Estimates for ideal, clean interfaces

tetragonal CoSn₂(110) on a rhombohedral Ga₂O₃(101̄1) substrate was studied in ML-r²SCAN+rVV10 (remark: this method failed a lab check: work of separation), where its separation work equals 1.7 J m-2.
Fm-3m VN(100) on P63/mmc SrIn2P2(0001) was studied in ML-r²SCAN+rVV10 (remark: this method failed a lab check: work of separation), where its separation work equals 1.4 J m-2.
orthorhombic VB(010) on a hexagonal PtSn(101̄1) substrate was studied in ML-r²SCAN+rVV10, where its separation work equals 4 J m-2.
Within ML-r²SCAN+rVV10, rutile IrO₂(100) on a cubic C(111) substrate (remark: this method failed a lab check: work of separation) is found to have a separation work of 5 J m-2.
hexagonal MoSe₂(0001) on a hexagonal Li₃As(101̄0) substrate was studied in ML-r²SCAN+rVV10, where its separation work equals 0.4 J m-2.
Within ML-r²SCAN+rVV10, SnSe(010) (Cmcm) on a hexagonal SrAs(101̄0) substrate is found to have a separation work of 0.9 J m-2.
Within ML-r²SCAN+rVV10, P63/mmc Hf(10-11) on P6/mmm NbB2(10-11) is found to have a separation work of 4.3 J m-2.
cubic NaCl(100) on a rock-salt KF(100) substrate was studied in ML-r²SCAN+rVV10, where its separation work equals 0.4 J m-2.
Within ML-r²SCAN+rVV10, orthorhombic BaAu₂P₄(011) on a monoclinic PbTi₃O₇(001) substrate is found to have a separation work of 1 J m-2.
Within ML-r²SCAN+rVV10, rhombohedral MoB₂(101̄1) on a hexagonal Ru₂B₃(101̄2) substrate is found to have a separation work of 5.5 J m-2.
Within ML-r²SCAN+rVV10, TiSi₂(010) (Fddd) on a hexagonal Co(101̄1) substrate is found to have a separation work of 3.6 J m-2.
Within ML-r²SCAN+rVV10, Aem2 Ta3S2(010) on Fddd Sc2Se3(001) (remark: this method failed a lab check: work of separation) is found to have a separation work of 0.4 J m-2.